Output of a DFT surrogate:

With ML-r2SCAN+U, we obtain for Ba2Cr2PN3O14 in P-1 an electron mass (along c) of 14.2 m_e.

Calculations on ZnBe$_{4}$Te$_{5}$ in #82 with ML-r2SCAN+rVV10 yield an electron mass (along c) of 0.52 m_e.

With ML-r2SCAN+rVV10, we obtain for SrScPO in Pmc21 an electron mass (along c) of 0.74 m_e.

Calculations on Sr$_{20}$I$_{5}$Br$_{2}$N$_{10}$Cl$_{3}$ in #2 with ML-r2SCAN+rVV10 yield an electron mass (along c) of 0.57 m_e.

With ML-r2SCAN+rVV10, we obtain for Mg$_{3}$Np$_{2}$Tl$_{3}$Bi$_{3}$Br$_{24}$ in #14 an electron mass (along c) of 7.3 m_e.

With ML-r2SCAN+rVV10, we obtain for Rb2SbIO2 in I4/mmm an electron mass (along c) of 2.43 m_e.

With ML-r2SCAN+rVV10, we obtain for FrCsLiAs in C2/c an electron mass (along c) of 0.199 m_e.

Calculations on C$_{15}$H$_{9}$As in #43 with ML-r2SCAN+rVV10 yield an electron mass (along c) of 3.9 m_e.

With ML-DFT (r2SCAN), we obtain for BaSiH$_{6}$ in #166 an electron mass (along c) of 0.50 m_e.

With ML-r2SCAN+rVV10, we obtain for Cs$_{2}$Mg$_{3}$O$_{4}$ in #72 an electron mass (along c) of 0.42 m_e.

Calculations on Na$_{3}$Co$_{2}$H$_{9}$ in #194 with ML-DFT (r2SCAN) yield an electron mass (along c) of 0.86 m_e.

Calculations on HoRh$_{3}$(BO$_{3}$)$_{4}$ in #155 with ML-r2SCAN+U yield an electron mass (along c) of 3.2 m_e.